# Surrogate-model predictions for real and hypothetical materials

Crystal; Space group; Method; Largest principal value of ωp [eV]
rhombohedral C1 Hf1 N1 Sc1; R3m, No. 160; ML-r2SCAN meta-GGA; 2.6